Output of a DFT surrogate for materials that may not exist (not simulated directly):

Q: What does ML-r2SCAN+rVV10 give for ZrO(NO2)2 (space group Pm, no. 6)?
A: The bulk elastic modulus is 40.0 GPa.

Task: estimate the ML-r2SCAN+rVV10 result for Ce2RhGe3 (space group Pmmn, no. 59).
Answer: rigidity modulus 44.6 GPa

Task: estimate the ML-r2SCAN result for a dilute Ag impurity in Rh.
Answer: solution energy referenced to the solute's elemental chemical potential 1.13 eV

Task: estimate the ML-r2SCAN result for the (101) surface of Ti5SFe4 (space group Pm).
Answer: WF 3.68 eV

Q: What does ML-r2SCAN give for Hf4PtS2 (space group Cmcm, no. 63)?
A: The plasma frequency is 3.04 eV.

Task: estimate the ML-PBEsol result for the (10-13) surface of Sc2Pd3BP3 (space group P63/mcm).
Answer: γ_surf 1.10 J/m²

Task: estimate the ML-r2SCAN result for Nd12Si2Sn2GeBi (space group P21/m).
Answer: plasma frequency 1.48 eV

Q: What does ML-DD-RSH-CAM give for a phosphorus-on-strontium antisite in Sr3SiP4 (space group Pnma, no. 62) (remark: further charges may be stable)?
A: The E(1+/0) - E_VBM is 0.81 eV.

Q: What does ML-r2SCAN with HSE06 band edges give for a TiPt8/Si (100) Schottky contact (remark: this method failed a lab check)?
A: The n-type barrier height is 0.64 eV.

Q: What does an ML model of a learned potential give for non-crystalline 73.6MgO·16.5SiO2·6Al2O3·3.8Ta2O5?
A: The density ρ is 3.49 g/cm3.

Task: estimate the ML-r2SCAN result for a-Fe56Co18Sc7B19 (remark: a learned potential made the glass; the modulus is about 15% above a fully relaxed glass's).
Answer: modulus of elasticity 156 GPa

Task: estimate the ML-r2SCAN with HSE06 band edges result for a phosphorus monovacancy in Co2Sn2AsP3 (space group C2, no. 5) (under the most favorable growth conditions for the defect) (remark: further charges may be stable).
Answer: defect formation energy E^f for a mid-gap Fermi level 1.42 eV